A fitted model's guesses for known or invented materials (not calculations):

Compound; Method; Remark; Result
bilayer Nb2MoS6; ML-r²SCAN+rVV10; this method failed a lab check; work of adhesion 0.372 J/m²
ML tin selenide/nickel disilicide (111) interface; ML-r²SCAN+rVV10 with HSE06 band edges; this method failed a lab check; electron Schottky barrier 0.82 eV